However they are worded, all statements below give machine-learned estimates of the named method's results, not calculations or measurements. Some random noise has been added.

The ML-predicted r2SCAN value of the impurity-modified work of separation for Nb-ended Nb2AlC(0001) (211 MAX structure) coated with In(101), with H at 1.12 monolayer coverage at the boundary (remark: not checked against measurements) is 0.2 J/m².
The relaxed separation work (lower of the values for leaving the impurity on the film or on the substrate) for rhenium trioxide-type ReO3(110) coated with Pt(111), with 7.6e14 C atoms per square centimetre at the boundary (remark: this method has passed no lab check, and failed one on pairs that react), according to ML-predicted r2SCAN+rVV10, is 0.90 J/m².
Next is Be(0001) on KBr(110) (rock salt structure) with a sheet density of 1.2e15 Cl atoms per cm² between them (remark: not checked against measurements), where ML-predicted r2SCAN puts the relaxed separation energy per unit area at about 0.04 J/m².
For a film of Zr(0001) on TiSi(110) (FeB structure) with 3.4e14 F atoms per square centimetre at the interface (remark: not checked against measurements), the work of separation (relaxed separated slabs minus the joined interface, per unit area, with the impurity on its preferred side) expected from ML-predicted r2SCAN is 2.4 J/m2.
In ML-predicted r2SCAN+rVV10, the relaxed work of adhesion associated with Ir(111) on rhenium diboride-type ReB2(10-10) with Si at 4.6 atoms per nm² where the two meet (remark: this method has passed no lab check, and failed one on pairs that react) is about 3.7 J/m2.
Here the separation energy per unit area (after relaxation, impurity kept on the side that minimizes the energy) for β-gallia-type Ga2O3(100) coated with Sn(100), with F at an areal density of 2.4 nm^-2 at the boundary (remark: this method failed a lab check: a work of adhesion's change between two substrates) is given by ML-predicted r2SCAN+rVV10 as 0.5 J/m².
For reference, the ML-predicted r2SCAN work of separation (relaxed, with the impurity staying on whichever surface gives the lower energy) for an interface holding 5.9 atoms/nm² of Si between Ag(111) and CoSi2(111) (fluorite structure) (remark: not checked against measurements) is about 1.66 J/m2.
For the relaxed work of adhesion of Co(0001) in contact with Ga2O3(100) (β-gallia structure) across an interface containing H impurities at 7.6e14 cm⁻² (remark: this method failed a lab check: a work of adhesion's change between two substrates), ML-predicted r2SCAN+rVV10 yields 0.7 J/m2.
Modelling the Ag(001)/C40-type TaSi2(0001) interface after the addition of B impurities at 8.1e14 cm⁻² (remark: not checked against measurements) with ML-predicted r2SCAN, one finds that the separation energy per unit area (after relaxation, impurity kept on the side that minimizes the energy) is 1.5 J/m2.
For an interface holding 6.4 B atoms per square nanometre between Al(001) and B-ended aluminium diboride-type AlB2(0001) (remark: this method has passed no lab check, and failed one on pairs that react), the relaxed work of separation (impurity left on the energetically preferred surface) expected from ML-predicted r2SCAN+rVV10 is 2.1 J/m2.
